Surrogate-model predictions

MgO in Fm-3m, Pt in interstitial configuration in charge state +2, rock-salt / surrogate HSE06 / migration barrier 1.31 eV
wurtzite AlN, As on Al's site next to Mo on Al's site / ML-predicted HSE06 (remark: shallow levels aren't counted) / energy of the +1/0 transition above the valence band top 3.34 eV
zinc-blende GaAs in F-43m, complex of boron at a gallium site and a nickel atom at an interstitial site / ML-predicted HSE06 (remark: shallow levels aren't counted) / ε(+1/0) above the valence band maximum 0.2 eV
β-Si3N4 in P63/m, one Ba atom in place of a host Si atom next to one Y atom in place of a host Si atom / estimated HSE06 / defect-pair binding energy for Ba_Si(-1) + Y_Si(-1) → Ba_Si–Y_Si(-2) 0.26 eV
GaP in F-43m, +2 state of Cd in interstitial configuration, zinc-blende / estimated r2SCAN / migration enthalpy 0.74 eV
diamond cubic Si, one Ni atom in an interstitial position paired with Cl at an interstitial site at nearest-neighbour distance / estimated HSE06 / binding energy when E_F lies at the valence band's top 0.27 eV
α-quartz SiO2, nearest-neighbour configuration of Cd on the Si sublattice and Ge on the Si sublattice / ML-predicted HSE06 (remark: shallow levels aren't counted) / transition level above valence band (+1/0) 0.59 eV
ZrO2, Au_int(+3), tetragonal / ML-predicted r2SCAN / migration barrier 2.16 eV
zinc-blende BAs, La_i with charge +1 / ML-r2SCAN / migration energy 2 eV
β-Ga2O3, Fe on Ga's site next to P on Ga's site / ML-HSE06 / binding energy (positive if they attract) (Fermi level at the conduction band's bottom) 0.2 eV
tetragonal SrTiO3, single Mg atom replacing Sr adjacent to the Te-on-O substitution / surrogate HSE06 / energy lowering upon pairing, Mg_Sr(0) + Te_O(+2) → Mg_Sr–Te_O(+2) 0.73 eV
bulk hexagonal BN, Br atom occupying a N site beside As substituting for B / surrogate HSE06 / binding energy (positive if they attract) (As_B(+2) + Br_N(+2) → As_B–Br_N(+4)) -2.83 eV
C in Fd-3m, O atom occupying a C site next to Ru replacing a C atom / ML-estimated HSE06 (remark: shallow levels aren't counted) / transition level above valence band (0/-1) 3.71 eV
YOF in R-3m, interstitial Te atoms, q = +2, rhombohedral / surrogate HSE06 / migration energy 1.72 eV
cubic zinc telluride, vanadium interstitial paired with phosphorus replacing tellurium / estimated HSE / pairing energy (n-type limit, EF = Ec, > 0 is attractive) 0.2 eV
o-HfO2 in Pca21, Be interstitial as a nearest neighbour of C substituting for O / ML-estimated HSE06 / reaction energy gain for C_O(0) + Be_i(+2) → C_O–Be_i(+2) 1.09 eV